Rough figures, taken from calculations and perturbed at random

[approximate DFT-HSE06] orthorhombic hafnium oxide (HfO2) (space group Pca21, No. 29), O vacancy paired with a Sc dopant on a Hf site: transition level above valence band (+1/0) = 3.87 eV